Estimates, from a fitted model

Each compound, then its ML-estimated work function [electronvolts]
Cu3InO3: 5.0
Mg0.43C0.57: 3.7
Ba4CdTe5: 3.9
Dy3Re2: 3.0
FePb: 4.0
CoCuSeF: 5.0
SnTe0.75Se0.25: 4.7
Ni0.02Ti0.98C0.961: 4.4
AlSnTe: 4.8
Ce8Sb2O15: 3.0
La0.92Sc0.08B5.86: 3.0
Zr0.08Ti0.92O2: 5.4
LaNb2SnTe7: 4.7
Sr0.72La0.28B6: 2.5
Tm6Mg7Si2Ge6: 3.8
Ni0.2V0.8: 4.4
NiW2: 4.9
TiAu3: 5.0
Er0.1Sr0.9Mg6: 3.3
Fe0.9Ge3Ni0.1: 4.7
YCr2: 3.1
Rb4CoTeI10: 4.6
CaYb2Se4: 4.0
BiTeAsSe2: 5.2